According to ML-r2SCAN+D3, a-S$_{47}$Se$_{44}$Sb$_9$ (remark: a learned potential made the glass) has a predicted band gap (tail states excluded) of 1.62 eV.

At the ML-r2SCAN+rVV10 level, a v$_{In}^{0}$ center in orthorhombic Zn$_2$BiInS$_5$ (No. 36) (μ_In at the In-rich limit) shows a formation energy E$_f$ of 4.56 eV.

According to ML-r²SCAN, the crystalline Ti$_3$AlC$_4$/amorphous HfO$_2$ interface (remark: a learned potential made the glass) has an unrelaxed work of separation of 3.55 J/m2.

According to ML-r2SCAN with hybrid band edges, amorphous Y$_2$Si$_2$O$_7$ on top of Ge (remark: a learned potential made the glass; this method failed a lab check) has a conduction band step from Ge to Y$_2$Si$_2$O$_7$ of 3.38 eV.

According to ML-r2SCAN+rVV10 with HSE06 band edges, the SrCl$_2$(110) (Fm$\bar{3}$m)/SrTa$_2$O$_6$(100) (Pnma) heterojunction has a valence band step from SrTa$_2$O$_6$ to SrCl$_2$ of 0.48 eV.

At the ML-r2SCAN+rVV10 with HSE06 band edges level, Hf$_5$Te$_4$(110) (I4/m) on a WO$_3$(001) (P4/nmm) substrate (remark: this method failed a lab check) shows an electron barrier height of -0.73 eV.

According to ML-r2SCAN+rVV10, monoclinic Ba$_2$(AsO$_4$)F (No. 12) has an enthalpy of formation of -2.86 eV per atom.

At the ML-r²SCAN level, LaTaAlSi (I4mm) shows an enthalpy of formation of -0.47 eV per atom.

At the ML-r²SCAN level, the (311) surface of Sn4Ir2O (Fd-3m) shows a γ$_{surf}$ of 0.75 J/m2.

According to ML-r2SCAN with hybrid band edges, amorphous Si$_{0.9}$Mg$_{0.1}$O$_{1.9}$ on top of InAlAs$_2$ (remark: a learned potential made the glass; this method failed a lab check) has a conduction band step from InAlAs$_2$ to Si$_{0.9}$Mg$_{0.1}$O$_{1.9}$ of 3.23 eV.

According to ML-r²SCAN, the (001) surface plane of orthorhombic Sc$_2$GeAs (No. 63) has a γ$_{surf}$ of 0.99 J/m2.

According to ML-r²SCAN, the (041) surface plane of orthorhombic Ag$_6$Zn$_5$Al (No. 65) has a workfunction of 4.42 eV.